# Approximate values from a learned model for materials that may not exist

According to ML-DFT (r2SCAN), a dilute Pd solute in Sc [Im-3m] has a ΔH_sol (elemental solute reference) of -1.41 eV. According to ML-DFT (r2SCAN), Zn17.9Te14.6Ga8.1O59.3 glass (remark: a learned potential made the glass) has a static dielectric constant of 14.5. At the ML-DFT (r2SCAN) level, Hf5BN4(01-18) surface [#166] shows a WF of 2.68 eV. At the ML-r2SCAN+rVV10 level, Zn3Te2Se [#9] shows a predicted band gap of 1.75 eV.